Values estimated by a neural network for real and hypothetical materials.

ML-r2SCAN+rVV10 run on amorphous Hf61Sn28Cu11 oxide (remark: a learned potential made the glass) finished: mass per unit volume = 8.38 g/cm^3
ML-r2SCAN+rVV10 run on non-crystalline (TeO2)0.71(ZrO2)0.29 (remark: a learned potential made the glass) finished: mass per unit volume = 5.32 g/cm^3
ML-r2SCAN+rVV10 run on amorphous Si91Y6Al3 oxynitride with 26% N (remark: a learned potential made the glass) finished: mass per unit volume = 2.69 g/cm^3
ML-r2SCAN+rVV10 run on amorphous K54La46 oxide (remark: a learned potential made the glass) finished: mass per unit volume = 4.60 g/cm^3
ML-r2SCAN meta-GGA run on a-W63Zn17B20 (at.%) (remark: a learned potential made the glass) finished: mass per unit volume = 15.66 g/cm^3
ML-r2SCAN+rVV10 run on non-crystalline Si44Sb25Te31 (at.%) (remark: a learned potential made the glass) finished: mass per unit volume = 4.60 g/cm^3
ML-r2SCAN+rVV10 run on non-crystalline W0.84Ge0.16O0.799N1.361 (remark: a learned potential made the glass) finished: mass per unit volume = 8.07 g/cm^3
ML-r2SCAN+rVV10 run on non-crystalline (ZrO2)0.63(Li2O)0.233(Al2O3)0.137 (remark: a learned potential made the glass) finished: mass per unit volume = 4.27 g/cm^3
ML-r2SCAN+rVV10 run on non-crystalline (La2O3)0.754(SrO)0.246 (remark: a learned potential made the glass) finished: mass per unit volume = 5.92 g/cm^3
ML-r2SCAN+rVV10 run on non-crystalline (Al2O3)0.53(Nb2O5)0.38(B2O3)0.09 (remark: a learned potential made the glass) finished: mass per unit volume = 3.80 g/cm^3
ML-r2SCAN+rVV10 run on non-crystalline (B2O3)0.81(Y2O3)0.19 (remark: a learned potential made the glass) finished: mass per unit volume = 2.87 g/cm^3
ML-r2SCAN+rVV10 run on non-crystalline (SiO2)0.71(K2O)0.213(B2O3)0.077 (remark: a learned potential made the glass) finished: mass per unit volume = 2.22 g/cm^3
ML-r2SCAN meta-GGA run on non-crystalline Hf7Si57B36 (at.%) (remark: a learned potential made the glass) finished: mass per unit volume = 5.03 g/cm^3
ML-r2SCAN meta-GGA run on a-Ga69W24Hf7 (at.%) (remark: a learned potential made the glass) finished: mass per unit volume = 10.35 g/cm^3
ML-r2SCAN+rVV10 run on non-crystalline Ge50Te18S32 (at.%) (remark: a learned potential made the glass) finished: mass per unit volume = 4.42 g/cm^3
ML-r2SCAN+rVV10 run on non-crystalline (Y2O3)0.481(SrO)0.296(HfO2)0.222 (remark: a learned potential made the glass) finished: mass per unit volume = 5.59 g/cm^3
ML-r2SCAN+rVV10 run on non-crystalline Si0.46B0.4La0.14O1.093N0.425 (remark: a learned potential made the glass) finished: mass per unit volume = 3.07 g/cm^3
ML-r2SCAN+rVV10 run on non-crystalline (ZrO2)0.44(SiO2)0.3(ZnO)0.26 (remark: a learned potential made the glass) finished: mass per unit volume = 4.48 g/cm^3
ML-r2SCAN+rVV10 run on non-crystalline Ba36Te29Se35 (at.%) (remark: a learned potential made the glass) finished: mass per unit volume = 5.24 g/cm^3
ML-r2SCAN+rVV10 run on non-crystalline (B2O3)0.57(Al2O3)0.43 (remark: a learned potential made the glass) finished: mass per unit volume = 2.39 g/cm^3
ML-r2SCAN+rVV10 run on non-crystalline (PbO)0.758(Ga2O3)0.13(Bi2O3)0.112 (remark: a learned potential made the glass) finished: mass per unit volume = 7.77 g/cm^3
ML-r2SCAN+rVV10 run on non-crystalline (SiO2)0.936(In2O3)0.064 (remark: a learned potential made the glass) finished: mass per unit volume = 2.67 g/cm^3
ML-r2SCAN+rVV10 run on amorphous Ga36Si30W18Zn16 oxide (remark: a learned potential made the glass) finished: mass per unit volume = 4.39 g/cm^3
ML-r2SCAN+rVV10 run on non-crystalline Sb38Te33Se29 (at.%) (remark: a learned potential made the glass) finished: mass per unit volume = 5.56 g/cm^3